| compound | space group | theory | remark | result |
|---|---|---|---|---|
| hexagonal HfO16Pb4Sn3(10-10) slab | #186 | ML-DFT-r2SCAN | - | ionisation energy 7.3 eV |
| La2HfIr3 | Cmmm | ML-DFT-r2SCAN | - | shear modulus G 31 GPa |
| triclinic C8CdGe15O32 | #1 | ML-DFT-HSE06 | - | predicted band gap 3.5 eV |
| InGaP2(001) [zincblende (100)] on RbPrSe2(0001) | - | ML-r2SCAN+rVV10 | this method failed a lab check | work of separation W_sep 0.5 J/m² |